Approximate values: calculated results with some random noise added.

Question: For O on As's site next to a vacancy of As in zinc-blende AlAs (F-43m) (remark: the host may rearrange around O_As–v_As(+2); the host may rearrange around O_As–v_As(+1); O_As–v_As can rearrange into a lower defect), what is the (+2/+1) defect level above the top of the valence band in approximate r2SCAN meta-GGA? Answer: 0.37 eV.
Our approximate HSE06 hybrid DFT estimate of the (+1/0) defect level above the top of the valence band for the Vac_Al-Ga_Al complex in AlN (remark: Ga_Al–v_Al can rearrange into a lower defect) is about 0.9 eV.
The value we adopt for the approximate HSE06 hybrid DFT (0/-1) defect level above the top of the valence band of Li on Ga's site next to interstitial H in wurtzite GaN (P63mc) is -0.05 eV.
With exchange and correlation described by approximate PBE0, the (+2/+1) defect level above the top of the valence band for the Si_Sc-Mg_Sc complex in bixbyite Sc2O3 is 1.35 eV.
The (-3/-5) defect level above the top of the valence band for Mg on Hf's site next to W on Hf's site in HfZrO4 (Pc, an ordered alloy) (remark: some electrons of Mg_Hf–W_Hf(-5) may be the host's own; Mg_Hf–W_Hf(-5) may not be converged), according to approximate r2SCAN meta-GGA, is 4.31 eV.
As for the Sc_Hf-S_O complex in m-HfO2 (remark: the host may rearrange around S_O–Sc_Hf(+7); S_O–Sc_Hf(+7) may not be converged; S_O–Sc_Hf(+5) may not be converged; a level of S_O–Sc_Hf may be missing), the (+7/+5) defect level above the top of the valence band with approximate PBE0 comes out at about 1.1 eV.
The short answer is that the approximate r2SCAN meta-GGA (+2/+1) defect level above the top of the valence band for the B_Ga-As_Ga complex in GaAs is about -0.1 eV.
The value we adopt for the approximate PBE0 (-1/-2) defect level above the top of the valence band of the Vac_Si-Zr_Si complex in low quartz (SiO2) (remark: Zr_Si–v_Si(-2) can rearrange into a lower defect; Zr_Si–v_Si(-2) may not be converged; Zr_Si–v_Si can rearrange into a lower defect) is about 6.60 eV.
With approximate PBE0, the (0/-1) defect level above the top of the valence band for Al on La's site next to a vacancy of La in hexagonal La2O3 (P-3m1) (remark: the host may rearrange around Al_La–v_La(0); the host may rearrange around Al_La–v_La(-1); Al_La–v_La can rearrange into a lower defect) is 1.89 eV.
For the W_In-Hf_In complex in InGaZnO4 (P2/m, ordered alloy phase), the (+3/+2) defect level above the top of the valence band at the approximate PBE0 level of theory is about 2.87 eV.
When a H_i center in beta-Ga2O3 (C2/m) (remark: at or just beyond a band edge in HSE06) is treated with approximate HSE06 hybrid DFT, the (+1/-1) defect level above the top of the valence band is 3.66 eV.
